Properties predicted by machine learning (not calculations).

[ML-HSE06] O12 Ra1 Sr3 Ti4 (I4mm): estimated bandgap energy = 3.38 eV
[ML-r2SCAN] Rb2HfSe2O7 (P21/m): m_h* = 3.6 m_0
[ML-r²SCAN+rVV10 with HSE06 band edges] Pnma BaSi2O5(100) on P31c Si3N4(10-10): valence band offset ΔE_v (positive if lower in the substrate) = -2.36 eV
[ML-r2SCAN] PdAl (Pmma) (remark: without LO-TO splitting): ω_max(Γ) = 324 cm-1
[ML-r2SCAN] Ca3 Si8 W6 Y1 (P1): incompressibility = 146 GPa
[ML-r2SCAN] Ge3 Mo2 Pm2 Ta1(11-1) slab (P-1): surface energy γ = 1.58 J/m2
[ML-r2SCAN] CoPt2Cu (P4/mmm): plasma energy ħω_p = 6.65 eV
[ML-r2SCAN] Mn4 Mo1 Ti1 (F-43m), neutral missing Mo atom, Mo-rich: energy of formation = 2.52 eV
[ML-r2SCAN] Ge1 Se2(110) slab (Fd-3m): surface energy γ = 0.18 J/m2
[ML-r2SCAN] Mg1 Na1 Nd1 O6 W1 (P2_1): m_h* = 6.2 m_0
[ML-HSE06 with spin–orbit coupling] In0.25Ga0.75As0.125Sb0.875/AlAs0.125P0.1875Sb0.6875 heterojunction grown on GaSb(001) (remark: this method failed a lab check): valence band offset ΔE_v (positive if lower in the second layer) = 0.53 eV
[ML-r²SCAN+rVV10] bilayer CrSGe (remark: this method failed a lab check): work of separation W_sep = 0.418 J/m2
[ML-r²SCAN+rVV10] bilayer ThSe3 (remark: this method failed a lab check): work of separation W_sep = 0.277 J/m2
[ML-r2SCAN] Au1 Ca2 Ga2 (P4/mbm): incompressibility = 56 GPa
[ML-r2SCAN] Ca5 O12 Sb3 (P-62m): incompressibility = 124 GPa
[ML-r²SCAN+rVV10] Cr2AlC(0001) [P6_3/mmc]/TiSi2(001) [Fddd] interface, lattice match 3 (remark: this method failed a lab check): W_sep = 5.01 J/m2